Machine-learning estimates, not calculations

La (111)/rock salt-structured BaO (110) by surrogate r2SCAN+rVV10 (remark: this method failed a lab check: a work of adhesion's change between two substrates) → W_sep 1.51 J m⁻²
film of hexagonal Ru (10-10) on rock-salt InTe (110) by surrogate r2SCAN+rVV10 → W_sep 2.61 J m⁻²
I4/mmm TiGa3(112) on P-6m2 MoP(0001) by surrogate r2SCAN+rVV10 → W_sep 4.32 J m⁻²
film of rhombohedral NiTiO3 (0001) on tetragonal ZrO2 (001) by surrogate r2SCAN+rVV10 → W_sep 1.21 J m⁻²